Machine-learning estimates, not calculations

cubic Al(111)/tetragonal PbBrF(001)
functional: estimated r2SCAN+rVV10
remark: this method failed a lab check: work of separation
ideal work of separation (W_sep): 0.28 J m⁻²

cubic SrTiO3(100)/tetragonal Ba4Sb2O(001)
functional: estimated r2SCAN+rVV10
ideal work of separation (W_sep): 0.96 J m⁻²

tetragonal CrO2(100)/hexagonal Mg(10-10)
functional: estimated r2SCAN+rVV10
ideal work of separation (W_sep): 2.9 J m⁻²

Al(001)/TaN-ended TaN(10−11) (tungsten carbide structure) interface
functional: estimated r2SCAN+rVV10
remark: this method has passed no lab check, and failed one on pairs that react
separation work: 3.03 J m⁻²

cubic CuS2(100)/cubic LaS(100)
functional: estimated r2SCAN+rVV10
ideal work of separation (W_sep): 2.18 J m⁻²

monoclinic NiWO4(120)/orthorhombic Rh2O3(100)
functional: estimated r2SCAN+rVV10
ideal work of separation (W_sep): 1.94 J m⁻²

cubic SmRh(110)/cubic Cs2PtCl6(110)
functional: estimated r2SCAN+rVV10
remark: this method failed a lab check: work of separation
ideal work of separation (W_sep): 1.54 J m⁻²

tetragonal Ba2PbO4(001)/cubic NbRuSb(110)
functional: estimated r2SCAN+rVV10
ideal work of separation (W_sep): 2.47 J m⁻²

I4/mcm W2B(211) on P6/mmm HfB2(0001)
functional: estimated r2SCAN+rVV10
ideal work of separation (W_sep): 6.03 J m⁻²

cubic TbMg(100)/tetragonal MnAl(201)
functional: estimated r2SCAN+rVV10
ideal work of separation (W_sep): 2.78 J m⁻²

tetragonal TaP(001)/cubic Sc3InN(100)
functional: estimated r2SCAN+rVV10
ideal work of separation (W_sep): 3.26 J m⁻²

Pa-3 PdSb2(111) on I4122 CdAs2(100)
functional: estimated r2SCAN+rVV10
remark: this method failed a lab check: work of separation
ideal work of separation (W_sep): 1.65 J m⁻²

Fm-3m Co(111) on Fd-3m LuIr2(111)
functional: estimated r2SCAN+rVV10
ideal work of separation (W_sep): 3.81 J m⁻²

Immm V3B4(001) on I4/mcm CuAl2(211)
functional: estimated r2SCAN+rVV10
ideal work of separation (W_sep): 3.98 J m⁻²

Pd(001) on B-ended AlB2(0001) (aluminium diboride structure)
functional: estimated r2SCAN+rVV10
remark: this method has passed no lab check, and failed one on pairs that react
separation work: 3.69 J m⁻²

orthorhombic Cu2MgSiSe4(010)/rhombohedral BiI3(0001)
functional: estimated r2SCAN+rVV10
ideal work of separation (W_sep): 0.2 J m⁻²